Estimates for ideal, clean interfaces

Y2BiO2(101) (I4/mmm) on a TaB(010) (Cmcm) substrate | ML-predicted r2SCAN+rVV10 | work of separation W_sep: 2.32 J m⁻²
V2MoO8(010) (Cmm2) on a C(110) (Fd-3m) substrate | ML-predicted r2SCAN+rVV10 | work of separation W_sep: 1.73 J m⁻²
MoSi2(001) (I4/mmm) on a W(111) (Im-3m) substrate | ML-predicted r2SCAN+rVV10 | work of separation W_sep: 4.65 J m⁻²
Ce(111)/AlF3(11−20) (rhombohedral trifluoride type) | ML-predicted r2SCAN+rVV10 (remark: this method failed a lab check: a work of adhesion's change between two substrates) | work of separation W_sep: 0.93 J m⁻²
HoS(100) (Fm-3m) on a Bi2TeO5(100) (Aem2) substrate | ML-predicted r2SCAN+rVV10 (remark: this method failed a lab check: work of separation) | work of separation W_sep: 1.68 J m⁻²
IrGe(011) (Pnma) on a NbRu(110) (P4/mmm) substrate | ML-predicted r2SCAN+rVV10 | work of separation W_sep: 4.1 J m⁻²
LaS(100) (Fm-3m) on a WSi2(001) (I4/mmm) substrate | ML-predicted r2SCAN+rVV10 | work of separation W_sep: 1.99 J m⁻²
GeSb2Te4(0001) (R-3m) on a C(111) (Fd-3m) substrate | ML-predicted r2SCAN+rVV10 | work of separation W_sep: 1.41 J m⁻²